Estimates for ideal, clean interfaces

ML-r²SCAN+rVV10 gives a cubic ZrN(100)/bcc Cs(110) stack a work per unit area to separate the interface into two free surfaces of 0.33 J m-2. ML-r²SCAN+rVV10 gives a cubic Si(110)/monoclinic SrBi₂O₄(100) stack a work per unit area to separate the interface into two free surfaces of 0.37 J m-2. ML-r²SCAN+rVV10 gives I4/mmm TiH2(112) on P-6m2 WN(10-10) a work per unit area to separate the interface into two free surfaces of 2.63 J m-2. ML-r²SCAN+rVV10 gives a body-centered tetragonal In(101)/cubic BaSnO₃(100) stack (remark: this method failed a lab check: work of separation) a work per unit area to separate the interface into two free surfaces of 1.16 J m-2. ML-r²SCAN+rVV10 predicts that an orthorhombic FeP₂(010)/β-TeO₃(0001) stack has a work per unit area to separate the interface into two free surfaces of 3.62 J m-2. ML-r²SCAN+rVV10 gives Fm-3m Au(111) on F-43m ZnTe(111)B (remark: this method failed a lab check: work of separation) a work per unit area to separate the interface into two free surfaces of 0.88 J m-2. ML-r²SCAN+rVV10 gives Fm-3m Ir2P(110) on P42/mnm TiO2(100) (remark: this method failed a lab check: work of separation) a work per unit area to separate the interface into two free surfaces of 0.73 J m-2. ML-r²SCAN+rVV10 gives I4/m Nb5Se4(100) on F-43m GaP(110) (remark: this method failed a lab check: work of separation) a work per unit area to separate the interface into two free surfaces of 0.41 J m-2.